Crystal & Symmetry & Method & Bare conduction-electron plasma energy E$_{p}$ [eV] \\
\hline
hexagonal Co-Ni-Be compound Co$_{2}$NiBe$_{6}$ & No. 189 & ML-r²SCAN & 4.55 \\
monoclinic Pd-Pt-Zn compound PdPtZn$_{11}$ & No. 12 & ML-r²SCAN & 6.59 \\